Machine-learning estimates, not calculations

monoclinic hafnium oxide (P2_1/c), chromium–lanthanum complex (Cr_i–La_Hf) / ML-HSE06 (remark: shallow levels aren't counted) / transition level above valence band (-2/-3): 5.68 eV